# Surrogate-model predictions for possibly hypothetical materials (not first-principles results)

When migration of the S interstitial in ordered Cd0.2Zn0.8S (No. 160) (path: the easiest) is calculated with ML-r2SCAN on a learned potential's paths, the activation energy for migration is 0.41 eV.

When Ti4Al7Fe24 (No. 183) is calculated with ML-r²SCAN, the incompressibility is 141 GPa.

We ran ML-r²SCAN on a dilute solid solution of sulfur in Mn (elemental manganese) (No. 217) and found that its solution energy E_sol (elemental solute reference) is -0.59 eV.

When the PbHfO3/KTaO3 heterojunction on SrTiO3(001) is calculated with an ML model of a dielectric-dependent hybrid + SOC (remark: this method failed a lab check), the CBO (KTaO3 relative to PbHfO3) is -0.28 eV.

When amorphous Se86Si14 is calculated with ML-r2SCAN+rVV10 (remark: a learned potential made the glass), the density ρ is 3.85 g/cm^3.

We ran ML-r2SCAN, quasi-harmonic to first order on PtTiO4 (Pmn21) and found that its average linear CTE at 300 K (r2SCAN) is 4.6 10⁻⁶/K.

When Y3Si2O6Cl5 (C2/m) is calculated with ML-r²SCAN, the effective mass of electrons is 1.80 m0.

We ran ML-r²SCAN on crystalline Mn3Au/Al2O3 (remark: a learned potential made the glass) and found that its unrelaxed work of separation is 1.48 J/m².